Compound & Symmetry & Functional & Remark & Result \\
\hline
Fm-3m Au(100) on R-3m RbLuSe2(0001) & - & ML-r2SCAN+rVV10 & this method failed a lab check & interface separation energy 0.5 J/m² \\
Ga$_{28.5}$Ta$_{10}$O$_{49.2}$N$_{12.3}$ glass & - & an ML model of a learned potential & - & mass density ρ$_m$ 5.4 g/cm^3 \\
Cd33 Pt17 Si9 Sr9(110) surface & Cmmm, No. 65 & ML-DFT-r2SCAN & - & surface formation energy 0.9 J/m² \\
O5 Ta2 & P4/n, No. 85 & ML-DFT-r2SCAN & - & formation energy from the elements -3.1 eV per atom \\